Estimated by a model fitted to DFT

| formula | symmetry | system | method | result |
|---|---|---|---|---|
| m-HfO₂ | - | complex formed by substitutional barium on the hafnium site and substitutional phosphorus on the oxygen site | estimated DFT-HSE06 | pair binding energy for (Ba_Hf-P_O)• from Ba_Hf′′ + P_O••• (positive if bound) 2.91 eV |
| 4H-SiC | P6₃mc, no. 186 | complex formed by substitutional palladium on the silicon site and substitutional titanium on the silicon site | ML-estimated DFT-HSE06 | pair binding energy for neutral pair from neutral constituents (positive if bound) 0.14 eV |